Output of a DFT surrogate.

ML-r²SCAN gives orthorhombic SrYRh2Zn in Imm2 a bulk modulus of elasticity of 86 GPa. ML-r²SCAN gives orthorhombic U(BH4)4 in Cmcm a phonon free energy at 50 K of 205.0 meV atom⁻¹. ML-r²SCAN predicts that rhombohedral Na2TlBiF6 in R3 has an estimated smallest direct gap including spin–orbit coupling (SOC) of 4.32 eV. ML-r²SCAN predicts that tetragonal Cu2CrBO4 in I-4 has a phonon free energy at 1000 K of -196 meV atom⁻¹.